Task: estimate the ML-DFT (r2SCAN) result for amorphous Si61Ti36La3 oxynitride with 23% N (remark: a learned potential made the glass).
Answer: formation energy per atom (ΔEf) -2.5 eV atom⁻¹

Task: estimate the ML-r2SCAN+rVV10 with HSE06 band edges result for GaAs (111)B [F-43m] on top of P2O5 (100) [Pnma], coincidence cell 2.
Answer: valence band offset Ev(film) − Ev(substrate) 6.3 eV

Task: estimate the ML-DFT (r2SCAN) result for the interface between crystalline Sb and a-ZrO2, with 7 interfacial O atoms per nm² (remark: a learned potential made the glass; this method failed a lab check).
Answer: eWF 5.0 eV

Q: What does ML-hybrid DFT (HSE06) give for TlPb2LaSnSe5 (Cc)?
A: The estimated bandgap energy is 1.5 eV.

Task: estimate the ML-r2SCAN+rVV10 with HSE06 band edges result for CoSi2 (110) [Fm-3m] on top of BiO2 (100) [C2/c] (remark: this method failed a lab check).
Answer: ΦBn 0.7 eV

Q: What does ML-DFT (r2SCAN) give for the interface between Pt3Re and a-ZrO2, with 7 interfacial O atoms per nm² (remark: a learned potential made the glass)?
A: The unrelaxed Wad is 2.4 J/m^2.

Task: estimate the ML-r2SCAN with HSE06 band edges result for S on the F site in BaZnAsF (P4/nmm, No. 129) (remark: further charges may be stable).
Answer: (-1/0) CTL above the VBM 0.1 eV

Task: estimate the ML-RPBE result for the (110) surface of Co2AlGe (Fm-3m).
Answer: H adsorption energy (RPBE) -0.3 eV

Q: What does ML-DFT (r2SCAN) give for Pd4O2BrF3 (Imm2, No. 44)?
A: The formation energy per atom is -0.8 eV atom⁻¹.

Task: estimate the ML-DFT (r2SCAN) result for NdCoSb2 (P4/nmm, No. 129).
Answer: plasma frequency 3.7 eV

Task: estimate the ML-DFT (r2SCAN) result for La8Sc3 (C2/m, No. 12).
Answer: plasma frequency 2.4 eV

Task: estimate the ML-r2SCAN+D3 result for amorphous Ge22Se78 (remark: a learned potential made the glass).
Answer: formation energy per atom (ΔEf) -0.1 eV atom⁻¹

Task: estimate the ML-r2SCAN+U result for a neutral O vacancy in SrMgO3 (Pnma, No. 62) (O-rich).
Answer: formation energy E_f 0.6 eV

Task: estimate the ML-DFT (r2SCAN) result for Hf3TiN (P2_1/m, No. 11).
Answer: modulus of elasticity in shear 73 GPa

Task: estimate the ML-DFT (r2SCAN) result for NaCaYCdF8 (I-4m2, No. 119).
Answer: εs 9

Task: estimate the ML-DFT (r2SCAN) result for a pair of La_Ge and Ge_La antisite defects in NdLa2Ge2 (I4/mmm, No. 139) (charge: 0).
Answer: defect formation energy E_form of a closely spaced antisite pair 3.3 eV

Q: What does ML-DFT (r2SCAN) give for AlHfB4 (Immm)?
A: The ρ(300 K) is 9 uOhm cm.

Q: What does ML-r2SCAN+rVV10 with HSE06 band edges give for Si on Al's site in Al2PAs (I-42d) (in the growth that favours it most) (remark: further charges may be stable)?
A: The formation energy (EF = Eg/2) is 0.2 eV.

Task: estimate the ML-DFT (r2SCAN) result for the (11-20) surface of MgSiB (R3m).
Answer: electron work function 4.1 eV

Task: estimate the ML-r2SCAN+rVV10 result for In2O3–Al2O3–SnO2 glass (67.6 mol% In2O3, 17.6 mol% Al2O3, 14.8 mol% SnO2) (remark: a learned potential made the glass).
Answer: Young's modulus (Y) 115 GPa

Task: estimate the ML-r2SCAN+rVV10 with HSE06 band edges result for the GeSe monolayer/Nb (100) interface (remark: this method failed a lab check).
Answer: ΦBn 1.0 eV

Q: What does ML-hybrid DFT (HSE06) give for a Cu vacancy in LiCu2SbTe4 (I-42m, No. 121) (remark: further charges may be stable)?
A: The (-1/0) CTL above the VBM is 0.0 eV.

Q: What does ML-r2SCAN+rVV10 give for the (010) surface of Sr(H2SO4)2(HSO4)2 (P-1, No. 2) (from the bulk band edges)?
A: The ionization potential is 8.6 eV.

Task: estimate the ML-r2SCAN with HSE06 band edges result for Al on Si's site in Cu2PbSiS4 (Pmn21) (remark: further charges may be stable).
Answer: (-1/0) CTL above the VBM 0.1 eV